Approximate values: calculated results with some random noise added.

The approximate r2SCAN prediction for the lowest energy found relative to the nearest pair (charge -2, 4.27 Å apart) of Ga on Zr's site next to N on O's site in monoclinic ZrO2 (P21/c) is about 0.0 eV.
For a Mg atom occupying a Ti lattice site complexed with a N atom occupying an O lattice site (Mg<sub>Ti</sub>–N<sub>O</sub>) in anatase TiO<sub>2</sub> (I4<sub>1</sub>/amd, tetragonal), the lowest energy found relative to the nearest pair (charge -3, 3.87 Å apart) expected from approximate r2SCAN is about -0.55 eV.
The predicted lowest energy found relative to the nearest pair (charge 0, 3.57 Å apart) for a F atom occupying an O lattice site complexed with an In atom occupying a Hf lattice site (F<sub>O</sub>–In<sub>Hf</sub>) in monoclinic HfO<sub>2</sub>, using approximate r2SCAN, is about 0.18 eV.
Question: For Cl on O's site next to La on Al's site in α-Al2O3 (R-3c), what is the lowest energy found relative to the nearest pair (charge +1, 3.56 Å apart) in approximate r2SCAN? Answer: 0.63 eV.
